At the ML-r2SCAN+rVV10 with HSE06 band edges level, an interstitial copper atom in ordered W0.5Mo0.5S2 in P-6m2 (remark: further charges may be stable) shows an E(+1/0) - E_VBM of 1.20 eV. At the ML-PBEsol level, the (01-12) AgZr3 surface in R-3c shows an electron work function of 3.68 eV. According to ML-r2SCAN+U, the (110) surface of Mg2MnFe2O7 in P-421m (from the bulk band edges) has an E_vac − E_VBM of 6.16 eV. According to ML-r2SCAN, Li in Cu at 400 K has a grain boundary segregation free energy of -0.28 eV. At the ML-r2SCAN level, Ga2CO5 in C2/c shows a predicted bandgap of 3.87 eV. At the ML-HSE06 + SOC level, a Ge/Cd0.5Mg0.5S0.4375Se0.5625 heterostructure, strained to GaAs (110) (remark: this method failed a lab check) shows a conduction band discontinuity ΔEc (positive if higher in the second layer) of -0.08 eV. At the ML-r2SCAN with HSE06 band edges level, germanium at the arsenic position in Al2GaAs3 in Cc (remark: further charges may be stable) shows an E(0/-1) - E_VBM of 0.30 eV. At the ML-r2SCAN level, the (210) Au2CaSr2 surface in P4/mbm shows a surface formation energy of 0.60 J/m2. At the ML-r2SCANh level, TaNaO3 in R-3c (remark: without LO-TO splitting) shows an ω_max(Γ) of 952 cm^-1. According to ML-r2SCAN, In3Ni12Pt in P4/mmm has a ΔEf of -0.05 eV atom⁻¹. According to ML-HSE06 + SOC, an Al0.875Ga0.125As/In0.1875Al0.625Ga0.1875P heterostructure, strained to GaAs (001) (remark: this method failed a lab check) has a conduction band discontinuity ΔEc (positive if higher in the second layer) of -0.25 eV. According to ML-r2SCAN, CdAuMg in F-43m has an electron-phonon resistivity at 300 K of 6.3 μΩ cm. According to ML-r2SCAN, the (20-21) AlMgSi surface in P-6m2 has an electron work function of 3.97 eV. At the ML-r2SCAN level, a Zr2Rh/AlSb(001) Schottky contact shows a specific interface energy γi of 0.10 J/m2. According to an ML model of a learned potential, La2O3–Y2O3–Sc2O3 glass (50 mol% La2O3, 29 mol% Y2O3, 21 mol% Sc2O3) has a specific mass of 5.23 g/cm^3. At the ML-r2SCAN+rVV10 level, Sr2RhPt3Mg4 in P-4m2 shows a plasma frequency of 3.82 eV. According to ML-r2SCAN, MoRu in contact with a-Al2O3, with 2 interfacial O atoms per nm² (remark: a learned potential made the glass) has a rigid work of separation of 2.16 J/m2. At the ML-r2SCAN+rVV10 with HSE06 band edges level, a hexagonal Tm(10-10) contact to tetragonal ZnGa2S4(100) (remark: this method failed a lab check; 4f levels left out) shows an electron barrier height of 1.06 eV. At the ML-r2SCAN+rVV10 on a learned potential's paths level, v_Ge migration in AlNa2K3Ge2S8 in P-1 (ion charge: 1, path: the easiest) shows a diffusion energy barrier of 0.91 eV. At the ML-r2SCAN level, GaScCa in P4/mmm shows a plasma frequency of 1.75 eV. According to ML-r2SCAN, LiNaSO4 in P31c has a modulus of rigidity of 20.8 GPa. At the ML-DD-RSH-CAM level, lithium at the magnesium position in Mg6Se5S in C2/m (remark: further charges may be stable) shows an E(0/-1) - E_VBM of 0.16 eV. At the ML-HSE06 level, Pd2Ca in P63/mmc shows a predicted bandgap of 0.00 eV. According to ML-r2SCAN+rVV10, Y4Sr3O9 in C2/c has a ΔEf of -3.57 eV atom⁻¹. According to ML-HSE06, Sn2HfCa3N6 in P-3m1 has an ε∞ of 6.38. According to ML-HSE06 + SOC, a ZnSe0.4375Te0.5625/In0.25Al0.75P0.625Sb0.375 heterostructure, strained to InP (001) (remark: this method failed a lab check) has a valence band discontinuity ΔEv (positive if higher in the first layer) of -0.29 eV. According to ML-r2SCAN, the (112) surface of Ca2Zn2Pb in P422 has a surface formation energy of 0.74 J/m2. According to ML-r2SCAN, Zr4SiC2 in P-6m2 has a modulus of rigidity of 89 GPa. At the ML-r2SCAN+rVV10 level, Al2O3–In2O3–SrO glass (81.4 mol% Al2O3, 14.7 mol% In2O3, 3.9 mol% SrO) (remark: a learned potential made the glass) shows an elastic modulus (E) of 147 GPa. According to ML-r2SCAN+rVV10, the (10-1) surface of AuTe2I in P21/c has an E_vac − E_VBM of 5.38 eV. At the ML-r2SCAN+rVV10 with HSE06 band edges level, an α-Al(111) contact to Zr3SiO8(001) [I-42m], fit 2 (remark: this method failed a lab check) shows an electron barrier height of 1.00 eV. According to ML-r2SCAN, Ir3Ta5Mg5N8 in Fm-3m has a ΔEf of -1.08 eV atom⁻¹.